Neural-network predictions for possibly hypothetical materials.

crystal & space group & functional & plasma frequency [eV] \\
\hline
Ta$_{5}$Mo$_{4}$Co & P4/mmm & ML-r²SCAN & 5.15 \\